Machine-learning estimates, not calculations

| Compound | Symmetry | Case | Functional | Remark | Result |
|---|---|---|---|---|---|
| germanium | - | Bi on a lattice site complexed with interstitial Li (Bi_Ge–Li_i) | ML-HSE06 hybrid DFT | - | E_bind for neutral pair from neutral constituents (energy cost of separating the pair) 0.06 eV |
| zircon (ZrSiO4) | - | interstitial Co complexed with an O self-interstitial (Co_i–O_i) | estimated HSE06 hybrid DFT | shallow levels aren't counted | E(0/−1) - E_VBM 3.97 eV |
| rhombohedral perovskite lanthanum aluminium oxide | - | Ga incorporated on the Al sublattice complexed with N incorporated on the O sublattice (Ga_Al–N_O) | ML-estimated HSE06 hybrid DFT | - | E_bind for Ga_Al^× + N_O^× ⇌ (Ga_Al-N_O)^× (energy cost of separating the pair) 0.12 eV |
| CaF2 | Fm-3m | In on Ca's site next to interstitial Co | ML-HSE06 hybrid DFT | - | E_bind for In_Ca′ + Co_i′ ⇌ (In_Ca-Co_i)′′ (energy cost of separating the pair) 0.34 eV |
| β-gallium sesquioxide | #12 | interstitial F complexed with interstitial vanadium | ML-predicted HSE06 hybrid DFT | shallow levels aren't counted | E(+2/+1) - E_VBM 2.33 eV |
| rhombohedral yttrium oxide fluoride | #166 | interstitial Fe (Fe_i) diffusion, 2+ charge state | ML-estimated HSE06 hybrid DFT | - | migration barrier 2.19 eV |
| YF3 | Pnma | As migration by the interstitial mechanism, orthorhombic, charge +1 | ML-estimated r2SCAN meta-GGA | - | migration barrier 0.98 eV |
| bixbyite diindium trioxide | #206 | interstitial Ta (Ta_i) diffusion, 4+ charge state | ML-r2SCAN meta-GGA | - | migration barrier 1.81 eV |